Surrogate-model predictions for materials that may not exist (not simulated directly)

ML-r2SCAN with HSE06 band edges predicts that the 4H-SiC (0001)/PdSi interface (remark: this method failed a lab check) has a φBn of 1.65 eV. ML-r2SCAN with HSE06 band edges gives the Ge (001)/MoRh3 interface (remark: this method failed a lab check) a φBn of 0.62 eV. ML-r2SCAN with HSE06 band edges gives the ZnO (10-10)/ErS interface (remark: this method failed a lab check; 4f levels left out) a φBn of -0.17 eV. ML-r2SCAN with HSE06 band edges predicts that the 4H-SiC (0001)/TiCu interface (remark: this method failed a lab check) has a φBn of 1.22 eV. ML-r2SCAN with HSE06 band edges gives the GaN (10-10)/YS interface (remark: this method failed a lab check) a φBn of 0.85 eV. ML-r2SCAN with HSE06 band edges predicts that the InAs (001)/YIr interface (remark: this method failed a lab check) has a φBn of -0.65 eV. ML-r2SCAN with HSE06 band edges predicts that Ti5Ge3 on α-Ga2O3(11-20) (remark: this method failed a lab check) has a φBn of 0.44 eV. ML-r2SCAN with HSE06 band edges predicts that the diamond (001)/Zr interface (remark: this method failed a lab check) has a φBn of 3.92 eV. ML-r2SCAN with HSE06 band edges gives the Si (110)/TiSb2 interface (remark: this method failed a lab check) a φBn of 0.45 eV. ML-r2SCAN with HSE06 band edges gives the GaN (10-10)/Ir2Si interface (remark: this method failed a lab check) a φBn of 0.94 eV. ML-r2SCAN with HSE06 band edges predicts that the Ge (001)/TaB interface (remark: this method failed a lab check) has a φBn of 0.61 eV. ML-r2SCAN with HSE06 band edges predicts that the 4H-SiC (000-1)/Tl interface (remark: this method failed a lab check) has a φBn of 2.36 eV. ML-r2SCAN with HSE06 band edges gives the Si (111)/PtSn4 interface, with segregated Se (remark: this method failed a lab check) a φBn of 0.54 eV. ML-r2SCAN with HSE06 band edges gives the O-terminated diamond (110)/Er5Ga3 interface (remark: this method failed a lab check; 4f levels left out) a φBn of 3.38 eV. ML-r2SCAN with HSE06 band edges predicts that the SiGe (001)/Nb3Pt interface (remark: this method failed a lab check) has a φBn of 0.57 eV. ML-r2SCAN with HSE06 band edges gives the InP (001)/Pd5In3 interface (remark: this method failed a lab check) a φBn of 0.41 eV. ML-r2SCAN with HSE06 band edges gives the GaN (10-10)/ZrCu5 interface (remark: this method failed a lab check) a φBn of 0.66 eV. ML-r2SCAN with HSE06 band edges predicts that Pt7Cu on β-Ga2O3(100) (remark: this method failed a lab check) has a φBn of 0.98 eV. ML-r2SCAN with HSE06 band edges gives the AlP (001)/VB interface (remark: this method failed a lab check) a φBn of 0.70 eV. ML-r2SCAN with HSE06 band edges predicts that the AlGaSb2 (110)/TaSn2 interface (remark: this method failed a lab check) has a φBn of 0.52 eV. ML-r2SCAN with HSE06 band edges gives the AlSb (001)/Cr3Ga interface (remark: this method failed a lab check) a φBn of 1.03 eV. ML-r2SCAN with HSE06 band edges gives RhTe on GaN(10-10) (remark: this method failed a lab check) a φBn of 1.40 eV. ML-r2SCAN with HSE06 band edges gives the Si (110)/ScNi interface (remark: this method failed a lab check) a φBn of 0.30 eV. ML-r2SCAN with HSE06 band edges gives BaSi6 on 6H-SiC(000-1) (remark: this method failed a lab check) a φBn of 1.28 eV. ML-r2SCAN with HSE06 band edges gives the ZnO (000-1)/Ti3Ir interface (remark: this method failed a lab check) a φBn of -0.01 eV. ML-r2SCAN with HSE06 band edges gives the InGaAs2 (001)/NbPd3 interface (remark: this method failed a lab check) a φBn of 0.00 eV. ML-r2SCAN with HSE06 band edges gives the 6H-SiC (0001)/ScNi interface (remark: this method failed a lab check) a φBn of 0.86 eV. ML-r2SCAN with HSE06 band edges gives the AlAs (001)/Ni2B interface (remark: this method failed a lab check) a φBn of 0.95 eV. ML-r2SCAN with HSE06 band edges predicts that the Ge (001)/ErGa3 interface (remark: this method failed a lab check; 4f levels left out) has a φBn of 0.30 eV. ML-r2SCAN with HSE06 band edges predicts that the AlN (000-1)/TiAl3 interface (remark: this method failed a lab check) has a φBn of 1.76 eV. ML-r2SCAN with HSE06 band edges gives the InAs (001)/ScAg4 interface (remark: this method failed a lab check) a φBn of -0.62 eV. ML-r2SCAN with HSE06 band edges gives the AlAs (110)/Ni5Ga3 interface (remark: this method failed a lab check) a φBn of 0.81 eV.